# ML estimates for materials that may not exist (not calculations)

Formula; Symmetry; System; Method; Isotopically pure κph [W m-1 K-1]
Sb2MnS4; C2/m; at 300 K; ML-r²SCAN; 1.54